| Formula | Symmetry | Case | Method | Result |
|---|---|---|---|---|
| Ba2Y3Si2O8F5 | Pba2 | - | ML-r²SCAN with spin–orbit coupling | conduction-electron spin splitting 0.0 meV |
| CoIn2Se4 | C2/m | - | ML-r²SCAN and PBEsol+U | wavenumber of the most intense infrared band 155 cm⁻¹ |
| HgH14C8N14 | Aea2 | at 300 K | ML-r²SCAN | percentage contribution of four-phonon processes to the scattering of heat-carrying phonons 29.5 |
| LiY18ZrSe6S11 | P3m1 | - | ML-r²SCAN+rVV10 | elastic modulus c44 65.7 GPa |